Estimates, from a fitted model

Columns: ML-estimated fundamental band gap [eV]; ML-estimated volume per atom [Å³]; ML-estimated total thermal conductivity [W/(cm K)]; ML-estimated Debye temperature [K]; ML-estimated energy of formation [eV/atom]
Ge0.2N0.05Pb0.8Se0.95 = 0.54 27.8 0.0054 160 -0.41
Cu2Zn0.59Hg0.41SnS4 = 1.2 20.5 0.019 270 -0.50
Rb2NbH5O6 = 4.4 12.64 0.0078 280 -1.7
Ba0.9Cu0.1BrI = 4.1 37.2 0.0055 150 -2.2
Tb1.98Y0.02Te3 = 0.76 30.8 0.010 200 -1.6
K2Bi3Te3PtI9 = 0.9 39.0 0.0033 110 -0.59
SnSeO3 = 3.7 15.05 0.031 260 -1.3
SrMgV2Hg3S10 = 1.9 23.3 0.0058 210 -0.9
TiNaSe2 = 0.8 21.0 0.015 280 -1.4
Cd0.4Cs2Hg5.6S7 = 1.7 27.6 0.0047 150 -0.55
Cs2SnBr3.1I2.9 = 1.6 40.2 0.0041 110 -1.3
In0.1Ga0.9Sb = 0.63 29.1 0.10 260 -0.20
PbI1.12Br0.88 = 2.8 35.9 0.0050 100 -0.74
Mg0.98Sr0.02Te = 3.5 33.0 0.044 190 -1.1
SrPrRbSe3 = 3.0 32.1 0.015 200 -2.1
Lu2Cd0.98Zn0.02S4 = 2.5 23.9 0.031 240 -1.8
NaIn0.95Fe0.05O2 (R-3m, rhombohedral) = 3.2 12.18 0.055 450 -1.9
CsPbBr1.35Cl1.65 = 2.6 36.6 0.0037 130 -1.6
Ba4Al6MoO16 = 4.6 16.35 0.030 410 -3.2
C0.8Si0.2 (P63/mmc, hexagonal) = 3.5 10.42 1.2 760 0.15
V0.99Fe0.01PO4 = 2.2 10.82 0.064 570 -2.6
In0.26Ga0.74As = 1.1 23.8 0.10 310 -0.37
Cs1.94Rb0.06AgBiBr6 (Fm-3m, cubic) = 2.1 36.2 0.0035 140 -1.3
In0.8Co0.2TaO4 (P2/c, monoclinic) = 3.7 11.84 0.040 450 -2.6
Rb0.03Tl0.97LuTe3 = 0.59 32.9 0.011 140 -0.8
AgGa0.12In0.88Te2 = 1.0 32.4 0.012 160 -0.30
BeAg2GeW2S8 = 1.5 19.53 0.014 260 -0.60
Si0.026Ge0.937Cu0.029Sn0.008 = 0.67 22.0 0.09 330 0.05
LaMnTeAs = 0.64 27.1 0.027 210 -1.2
Ir1.5C1.5H3S = 2.5 11.39 0.052 250 -0.10
Al3Ta2Ag5S12 = 2.2 21.5 0.0060 220 -0.8
K3Ga3Sn7S20 = 2.6 25.6 0.011 220 -0.8